Estimates for ideal, clean interfaces

When R32 Ni3S2(10-11) on Fddd TiGe2(111) is calculated with ML-estimated r2SCAN+rVV10, the ideal work of separation is 1.32 J m-2. We ran ML-estimated r2SCAN+rVV10 on Pm-3m SrMg(110) on Im-3 IrAs3(110) (remark: this method failed a lab check: work of separation) and found that its ideal work of separation is 2.54 J m-2. When the orthorhombic HfGe<sub>2</sub>(001)/tetragonal WO<sub>3</sub>(001) interface is calculated with ML-estimated r2SCAN+rVV10 (remark: this method failed a lab check: work of separation), the ideal work of separation is 0.98 J m-2. We ran ML-estimated r2SCAN+rVV10 on the rhombohedral Y<sub>2</sub>C(0001)/cubic Ag(111) interface and found that its ideal work of separation is 2.5 J m-2. We ran ML-estimated r2SCAN+rVV10 on the hexagonal Pt<sub>2</sub>B(0001)/orthorhombic ZrSi(001) interface and found that its ideal work of separation is 3.71 J m-2. We ran ML-estimated r2SCAN+rVV10 on the tetragonal Pd<sub>4</sub>S(100)/cubic RhSi(111) interface and found that its ideal work of separation is 3.77 J m-2. We ran ML-estimated r2SCAN+rVV10 on the hexagonal AuSn(10-11)/trigonal HfTe<sub>2</sub>(0001) interface and found that its ideal work of separation is 0.61 J m-2. When RuAl(110) on NbN(001) (rock salt structure) is calculated with ML-estimated r2SCAN+rVV10 (remark: this method has passed no lab check, and failed one on pairs that react), the ideal work of separation is 3.08 J m-2. When the orthorhombic CaTiO<sub>3</sub>(100)/cubic Si(110) interface is calculated with ML-estimated r2SCAN+rVV10, the ideal work of separation is 1.96 J m-2. When P63/mmc Pt2B(10-10) on Pnma CaH2(001) is calculated with ML-estimated r2SCAN+rVV10 (remark: this method failed a lab check: work of separation), the ideal work of separation is 2.01 J m-2. We ran ML-estimated r2SCAN+rVV10 on Fm-3m Co2MnSn(110) on R3m BaTiO3(11-20) (remark: this method failed a lab check: work of separation) and found that its ideal work of separation is 1.61 J m-2. We ran ML-estimated r2SCAN+rVV10 on P4/mmm CuAu(110) on Pm-3m TbMg(110) and found that its ideal work of separation is 2.86 J m-2.